# Properties predicted by machine learning for materials that may not exist (not calculations)

BaCa5W2O12 (R3, rhombohedral) / ML-HSE06 / total (electronic + ionic) dielectric constant 19.2